Machine-learning estimates, not calculations

ordered Hf0.5Zr0.5O2 in Pc, no. 7, carbon-nitrogen pair (C_Hf–N_O), ordered alloy structure by surrogate hybrid DFT (HSE06) → binding energy (positive if they attract) (C_Hf(0) + N_O(-1) → C_Hf–N_O(-1)) 1.1 eV
monoclinic zirconium dioxide, diffusion of interstitial nickel, q = +1 by ML-estimated DFT (r2SCAN) → migration barrier 2.5 eV